Predictions of a model fitted to DFT (not calculations):

Within ML-r²SCAN, V3NiPtRh3 (#123) is found to have a bulk modulus of 245 GPa. Within ML-r²SCAN, MnP2O6 (#2) is found to have a bulk modulus of 44.3 GPa. Within ML-r2SCAN+rVV10, K4Al2SbTe2I3 (P-4m2) is found to have a bulk modulus of 21.2 GPa. Li3Ta3Sn6Sb3Se10S9 (#1) was studied in ML-r2SCAN+rVV10, where its bulk modulus equals 29.8 GPa. Within ML-r²SCAN, Sc5HfRu6 (#71) is found to have a bulk modulus of 163 GPa. SrSn (P63/mmc) was studied in ML-r²SCAN, where its bulk modulus equals 33.3 GPa. Sr2AuMg (#99) was studied in ML-r²SCAN, where its bulk modulus equals 25.5 GPa. Within ML-r²SCAN, MgMo6CSN7 (#225) is found to have a bulk modulus of 291 GPa. Sc4Bi3Te (Pm-3m) was studied in ML-r²SCAN, where its bulk modulus equals 65 GPa. Within ML-r2SCAN+rVV10, PbCu16Hg7Ge8S32 (Cm) is found to have a bulk modulus of 75 GPa. Ba3RhAl3Si2 (#189) was studied in ML-r²SCAN, where its bulk modulus equals 45.8 GPa. Within ML-r²SCAN, Gd3Sc2N6 (#139) is found to have a bulk modulus of 145 GPa.